Neural-network predictions (not first-principles results):

NiPt(BO3)2 (space group R-3) by ML-r2SCAN shifted to the HSE06 gap => maximum theoretical PV efficiency for a 0.5-micrometer-thick absorber (direct absorption only) 0 %
Tl2Cu2US4 (space group C2/m) by ML-r2SCAN shifted to the HSE06 gap => maximum theoretical PV efficiency for a 0.5-micrometer-thick absorber (direct absorption only) 15 %
orthorhombic CuC₂O₄·3H₂O (space group Pcca) by ML-r2SCAN+U+rVV10 shifted to the HSE06 gap => maximum theoretical PV efficiency for a 0.5-micrometer-thick absorber (direct absorption only) 0 %
tetragonal BaFeAsF (space group P4/nmm) by ML-r2SCAN shifted to the HSE06 gap => maximum theoretical PV efficiency for a 0.5-micrometer-thick absorber (direct absorption only) 27 %
hexagonal BiF₃ (space group P6₃/m) by ML-r2SCAN shifted to the HSE06 gap => maximum theoretical PV efficiency for a 0.5-micrometer-thick absorber (direct absorption only) 0 %
hexagonal LiTaTeS (space group P6₃mc) by ML-r2SCAN shifted to the HSE06 gap => maximum theoretical PV efficiency for a 0.5-micrometer-thick absorber (direct absorption only) 11 %
monoclinic Zr₂Fe₂Ge₂Te₉ (space group Pc) by ML-r2SCAN+rVV10 shifted to the HSE06 gap => maximum theoretical PV efficiency for a 0.5-micrometer-thick absorber (direct absorption only) 19 %
Cd3ZnBr8 (space group R-3m) by ML-r2SCAN+rVV10 shifted to the HSE06 gap => maximum theoretical PV efficiency for a 0.5-micrometer-thick absorber (direct absorption only) 0 %
triclinic Bi₂FeTlS₆ (space group P1) by ML-r2SCAN+U shifted to the HSE06 gap => maximum theoretical PV efficiency for a 0.5-micrometer-thick absorber (direct absorption only) 22 %
Na3La2CeTe6 (space group R-3m) by ML-r2SCAN+rVV10 shifted to the HSE06 gap => maximum theoretical PV efficiency for a 0.5-micrometer-thick absorber (direct absorption only) 4 %
monoclinic Ti₂Ag₄Ge₂Te₅O₅ (space group C2) by ML-r2SCAN shifted to the HSE06 gap => maximum theoretical PV efficiency for a 0.5-micrometer-thick absorber (direct absorption only) 22 %
RbCuSbO4 (space group Pna21) by ML-r2SCAN shifted to the HSE06 gap => maximum theoretical PV efficiency for a 0.5-micrometer-thick absorber (direct absorption only) 1 %
triclinic C₇H₇BrN₂O (space group P-1) by ML-r2SCAN+rVV10 shifted to the HSE06 gap => maximum theoretical PV efficiency for a 0.5-micrometer-thick absorber (direct absorption only) 0 %
monoclinic Li₃SiTe₃ (space group P2₁/c) by ML-r2SCAN+rVV10 shifted to the HSE06 gap => maximum theoretical PV efficiency for a 0.5-micrometer-thick absorber (direct absorption only) 6 %
Cs5ZrTiF13 (space group P3m1) by ML-r2SCAN shifted to the HSE06 gap => maximum theoretical PV efficiency for a 0.5-micrometer-thick absorber (direct absorption only) 0 %
triclinic K₂SrSi₃O₈ (space group P1) by ML-r2SCAN+U shifted to the HSE06 gap => maximum theoretical PV efficiency for a 0.5-micrometer-thick absorber (direct absorption only) 0 %